Machine-learning estimates, not calculations

[ML-r2SCAN+rVV10] Ta(110)/Y5Ge3(0001) interface: separation work = 3.01 J m-2
[ML-r2SCAN+rVV10] PdGe(011)/BaMg2Sb2(10-11) interface (remark: this method failed a lab check: work of separation): separation work = 1.04 J m-2
[ML-r2SCAN+rVV10] WTe2(001)/HoTl(100) interface: separation work = 1.58 J m-2
[ML-r2SCAN+rVV10] TiAl(101)/HfSi2(101) interface (remark: this method has passed no lab check, and failed one on pairs that react): ideal work of separation (W_sep) = 3.08 J m-2
[ML-r2SCAN+rVV10] P42/mnm RuO2(110) on Fm-3m KI(100) (remark: this method failed a lab check: work of separation): separation work = 0.59 J m-2
[ML-r2SCAN+rVV10] R-3m Bi(0001) on Im-3m Mo(110): separation work = 1.52 J m-2
[ML-r2SCAN+rVV10] ZrRh3(110)/SrCN2(01-12) interface (remark: this method failed a lab check: work of separation): separation work = 1.7 J m-2
[ML-r2SCAN+rVV10] Zr5Si3(0001)/K2O(111) interface (remark: this method failed a lab check: work of separation): separation work = 1.97 J m-2
[ML-r2SCAN+rVV10] Al(111) on WO2(111) (tugarinovite structure) (remark: this method has passed no lab check, and failed one on pairs that react): ideal work of separation (W_sep) = 2.13 J m-2
[ML-r2SCAN+rVV10] YbHg(111)/Ru2B3(10-11) interface: separation work = 2.57 J m-2
[ML-r2SCAN+rVV10] Mo(111)/Ni2Si(100) interface: separation work = 4.75 J m-2
[ML-r2SCAN+rVV10] NbSi2(0001)/K2PdCl4(100) interface (remark: this method failed a lab check: work of separation): separation work = 0.82 J m-2
[ML-r2SCAN+rVV10] HfB2(0001)/ZnF2(101) interface (remark: this method failed a lab check: work of separation): separation work = 2.9 J m-2
[ML-r2SCAN+rVV10] TmTl(111)/SrPd5(10-10) interface: separation work = 3.75 J m-2
[ML-r2SCAN+rVV10] I4/mcm Ta2Ni(211) on Fm-3m CsH(110) (remark: this method failed a lab check: work of separation): separation work = 1.24 J m-2
[ML-r2SCAN+rVV10] LaRh(001)/Ag(110) interface: separation work = 2.05 J m-2